Crystal; Symmetry; Case; Theory; Remark; Result
Sn2GaGe; I-42d; -; ML-DFT-r2SCAN; -; estimated band gap 0.00 eV
In2MgGeN4; Pc; -; ML-DFT-r2SCAN; -; mean electron effective mass 0.167 electron masses
amorphous SiMgScON (17.9 at.% Si, 12.5 at.% Mg, 11.2 at.% Sc, 45 at.% O and 13.4 at.% N); -; -; ML-DFT-r2SCAN; a learned potential made the glass; formation energy -2.67 eV/atom
Zn2Ag4Sc3; Cccm; -; ML-DFT-HSE06; -; estimated band gap 0.00 eV
Pd10Cu3Ga10Mg5; Immm; -; ML-DFT-r2SCAN; -; estimated band gap 0.00 eV
SrMgCuSiPd; P4/nmm; (001) facet; ML-DFT-r2SCAN; -; work function 2.17 eV
Ca3V2H4Si2O8; I-42d; -; ML-DFT-r2SCAN; -; formation energy -2.37 eV per atom
La2SbO2; I4/mmm; (103) surface; ML-DFT-r2SCAN; -; work function 3.18 eV
Pr2TiVN5; Cmc21; (011) surface, from the bulk band edges; ML-DFT-HSE06; 4f levels left out; ionization potential 4.53 eV
RaI2; Fm-3m; -; ML-r2SCAN+rVV10; -; formation energy -2.06 eV per atom
TaHfBaK17O15; P2/c; As_O center, growth conditions most conducive to defect formation; ML-r2SCAN with HSE06 band edges; further charges may be stable; formation energy with Fermi level in mid gap 3.22 eV
Sr2SnSb2O4; P21/c; -; ML-DFT-r2SCAN; -; mean electron effective mass 0.44 electron masses